These calculated values have been blurred a little, so none is exact

wurtzite GaN, Sc_Ga-V_Ga complex; approximate HSE06 (remark: Sc_Ga–v_Ga can rearrange into a lower defect); pair binding energy (Sc_Ga(0) + v_Ga(-2) → Sc_Ga–v_Ga(-2)): 0.73 eV
m-ZrO2, Nb on Zr's site next to a vacancy of O; approximate HSE06; fixed-charge binding energy (q = -3): 0.68 eV
bixbyite Y2O3, nearest-neighbor pair of silicon on the yttrium site and calcium substituting for yttrium; approximate HSE06; binding energy (positive if they attract) (Ca_Y(-1) + Si_Y(+1) → Ca_Y–Si_Y(0)): 0.39 eV
α-quartz SiO2, one S atom in place of a host O atom with an interstitial K atom as its nearest neighbour; approximate HSE06 (remark: S_O–K_i(+1) is lower with its parts further apart; the host may rearrange around S_O–K_i(-1)); transition level above valence band (+1/-1): 6.59 eV
zinc-blende GaP, N on P moving with a neighbouring V_P in the -1 charge state; approximate r2SCAN; migration barrier (in all three dimensions): 2.23 eV
beta-Ga2O3 [C2/m], complex of the H_i defect and one In atom in place of a host Ga atom at nearest-neighbour separation; approximate HSE06; association energy for In_Ga(0) + H_i(+1) → In_Ga–H_i(+1): 0 eV
monoclinic HfO2, extra H atom between lattice sites next to a single Mg atom replacing Hf; approximate HSE06 (remark: the host may rearrange around Mg_Hf–H_i(+1)); ε(+1/-1) − E_V: 0.89 eV
bixbyite Sc2O3, Mg_Sc-Mg_Sc pair; approximate HSE06 (remark: the host may rearrange around Mg_Sc–Mg_Sc(+2); the host may rearrange around Mg_Sc–Mg_Sc(+1)); +2/+1 ionization level above the VBM: 0 eV
cubic CdTe, vacancy of Te next to interstitial H; approximate HSE06; transition level below conduction band (+1/-1): 0.24 eV
wurtzite ZnO [P63mc], magnesium replacing a zinc atom next to a V_O vacancy; approximate HSE06; binding energy for Mg_Zn(0) + v_O(+2) → Mg_Zn–v_O(+2): -0.08 eV
zircon-type HfSiO4, B_Si substitution next to an extra, interstitial H atom; approximate HSE06; energy released by the reaction B_Si(-1) + H_i(+1) → B_Si–H_i(0): 1.79 eV
HfZrO4 [Pc], substitutional Al on the Zr site with substitutional C on the O site as its nearest neighbour, an ordered alloy; approximate HSE06; +3/0 ionization level above the VBM: 3.03 eV
rhombohedral LiTaO3, mobile interstitial Ni, q = +2, unpaired electrons: 2; approximate HSE06; hopping barrier for long-range diffusion (within the (0 0 1) plane): 1.69 eV
bulk 2H-WS2, -1 state of N on the S site paired with a S vacancy; approximate r2SCAN; migration barrier (within the (0 0 1) plane): 3.02 eV
cuprite Cu2O, Na-on-Cu substitution as a nearest neighbour of Mg substituting for Cu; approximate HSE06; binding energy (positive if they attract) (Fermi level at the valence band's top): 0.73 eV
bulk 2H-MoS2, P on the S site beside a F atom occupying a S site; approximate HSE06 (remark: F_S–P_S(-2) has its parts in two layers; at or just beyond a band edge in HSE06); transition level below conduction band (-1/-2): -0.19 eV
anatase (TiO2), nearest-neighbor pair of a vacancy on the oxygen site and niobium at a titanium site; approximate HSE06; binding energy (positive if they attract) (Fermi level at mid-gap): -0.07 eV
zinc-blende ZnTe, Ti_i^+1, unpaired electrons: 3; approximate r2SCAN; migration barrier (in all three dimensions): 1.43 eV
bulk 2H-WSe2, nearest-neighbour pair of an empty W lattice site and the O_Se substitutional defect; approximate HSE06; binding energy (positive if they attract) (between neutral defects): 0.55 eV
InP, vanadium diffusing interstitially, +2 charge state, unpaired electrons: 3; approximate DFT-r2SCAN; 3D migration barrier: 1.07 eV
SiGe, ordered as zinc blende (the real alloy is random), 1NN complex of the V_Ge defect with the P_Si substitutional defect; approximate HSE06 (remark: P_Si–v_Ge(0) can rearrange into a lower defect; P_Si–v_Ge(-1) can rearrange into a lower defect); ε(0/-1) above the valence band maximum: 0.25 eV
α-Al2O3 [R-3c], Si on Al's site next to interstitial H; approximate HSE06; transition level below conduction band (+2/0): 3 eV
c-BN, vacancy of B next to a vacancy of N; approximate HSE06 (remark: v_N can rearrange into a lower defect); association energy for v_B(-2) + v_N(+1) → v_B–v_N(-1): 3.36 eV
4H-SiC, nearest-neighbour configuration of one B atom in place of a host Si atom and the C_i defect; approximate HSE06; binding energy (positive if they attract) (between neutral defects): 4.86 eV
zinc-blende AlAs, Sn interstitial with charge +2; approximate r2SCAN; migration barrier (in all three dimensions): 0.83 eV
germanium, nearest-neighbor pair of a H_i interstitial and a vacant germanium site; approximate HSE06; energy gain upon v_Ge(-1) + H_i(+1) → v_Ge–H_i(0): 1.83 eV
YF3, Fe interstitial carrying total charge 0, orthorhombic, unpaired electrons: 2; approximate r2SCAN (remark: The lowest form's or the saddle's largest moves, in the smaller cell and then in HSE06, add up to over 0.8 Å, so HSE06's value is less sure); rate-limiting migration barrier (along [0 1 0]): 0.49 eV
GaAs [F-43m], Ca hopping via vacancies, zinc-blende, on Ga's site, paired with a vacancy of Ga, charge -4; approximate r2SCAN (remark: The guest and the vacancy have formal charges of one sign, so they may repel, and be kept together only by the definition; The r2SCAN search in 216 sites also met a path whose top is at only about 1.9 eV; The lowest form's or the saddle's largest moves, in the smaller cell and then in HSE06, add up to over 0.8 Å, so HSE06's value is less sure); hopping barrier for long-range diffusion (in all three dimensions): 2.22 eV
diamond cubic Si, extra C atom between lattice sites and Ge at a site normally held by Si side by side; approximate HSE06; neutral-state association energy: 0.46 eV
wurtzite AlN, substitutional Ga on the Al site in the first coordination shell of the Li_Al substitutional defect; approximate HSE06; energy gain upon Ga_Al(0) + Li_Al(-1) → Ga_Al–Li_Al(-1): -0.14 eV
InGaZnO4 [P2/m], Sn substituting for In paired with Sn in place of one In atom, an ordered alloy; approximate HSE06; neutral-state association energy: -0.31 eV
diamond, one H atom in an interstitial position as a nearest neighbour of a single Al atom replacing C; approximate HSE06; equilibrium binding energy at the conduction band's bottom: -1.61 eV